Surrogate-model predictions

crystal  space group  system  method  remark  result
zincite (ZnO)  -  1NN complex of C at an interstitial site with a vacancy on the Zn sublattice  ML-predicted HSE06  -  energy gain upon v_Zn(-2) + C_i(+1) → v_Zn–C_i(-1) 3 eV
α-Al2O3  -  nearest-neighbor pair of substitutional Sr on the Al sublattice and substitutional Ni on the Al sublattice  ML-predicted HSE06  -  binding energy (Fermi level at the valence band's top) 0.12 eV
diamond-cubic Ge  Fd-3m  complex of Al replacing a Ge atom and a Zn_Ge substitution  ML-estimated HSE06  -  binding energy (positive if they attract) (Fermi level at the conduction band's bottom) -0.93 eV
wurtzite GaN  P63mc  extra O atom between lattice sites in the first coordination shell of the Nb_Ga substitutional defect  ML-predicted HSE06  shallow levels aren't counted  ε(+2/0) referenced to the valence band edge 1.72 eV
molybdenite (MoS2)  P63/mmc  Hf_Mo-Nb_Mo pair  surrogate HSE06  -  binding energy in the neutral charge state -0.04 eV
4H-SiC  -  complex of a La_C substitution and a Ti atom occupying a Si site  ML-predicted HSE06  shallow levels aren't counted  transition level below conduction band (+2/+1) 2.35 eV
wurtzite BeO  P63mc  Nb on Be's site next to interstitial Cu  ML-predicted HSE06  shallow levels aren't counted  +5/+4 transition level relative to the CBM (downward) 7.96 eV
Cu2O  Pn-3m  Si on Cu's site next to a vacancy of Cu  ML-HSE06  -  binding energy with the Fermi level at mid-gap 0.88 eV